Estimates, from a fitted model

# ML-estimated highest zone-center phonon frequency [cm⁻¹]; ML-estimated melting point [K]; ML-estimated indentation hardness [GPa]; ML-estimated atomic volume [Å³/atom]
CsTeN2 is 1428 639 1.42 27.6
Cu2HoNbO6 is 822 1797 7.3 12.22
Rb2RuBr6 is 238 759 0.88 31.6
NaMoCl6 is 383 539 1.08 26.0
Na2Cu(MoO4)2 is 939 1093 3.92 13.71
BeNb2Tl14S13 is 468 816 0.69 26.6
FeSnC4O4Cl3 is 1823 552 2.03 21.2
Cu8Au [I4/mmm] is 241 1250 3.42 12.40